Estimates, from a fitted model

# ML-estimated thermal conductivity [W/mK]; ML-estimated bulk modulus [GPa]
SrAg2SnSe4 is 0.49 37
Yb$_2$Zr$_2$O$_7$ is 2.5 180
KAgTe is 1.0 26
Li3Pr4O10 is 2.1 110
Re$_3$Te$_4$Cl is 1.3 30
Nb0.5404Co0.3756B2 is 32 260
orthorhombic CsAgSe (space group Pnma) is 0.51 17
monoclinic Sc$_{1.15}$Yb$_{0.85}$Si$_2$O$_7$ (space group C2/m) is 5.2 160
CaSrGeS$_4$ is 1.4 41
Cd$_{0.99}$Be$_{0.01}$Se is 5.3 53
Ni$_{0.315}$Fe$_{0.105}$Ti$_2$S$_4$ is 1.5 74
LiGdSe2 is 1.8 42
MgSnP$_2$ is 7.8 63
RbNb$_3$P$_3$O$_{15}$ is 2.5 48
holmium ruthenium silicide (HoRu₄Si₁₂) is 6.0 170
BeGeP$_2$ is 56 90
In$_4$Ga$_2$O$_9$ is 11 190
Li$_2$TiSeO$_6$ is 2.8 90
cubic In$_{0.59}$Sn$_{0.41}$Te (space group Fm$\bar{3}$m) is 6.0 34
Ga$_5$AgS$_8$ is 1.9 49
Zn$_2$Sn is 51 57
HfBSF$_{11}$ is 1.3 14
In$_2$P is 16 50
HfAu$_{0.4}$Al$_{1.6}$ is 16 140